Formula & Symmetry & Case & Method & Result \\
\hline
AuBe9CoNi2Ru3 & P4/mmm & - & ML-r2SCAN & reflectance (450 nm) 48.8 % \\
MgNi2O3 & P-3m1 & at a temperature of 300 K & ML-r2SCAN+U & lattice thermal diffusivity 6.7 mm²/s \\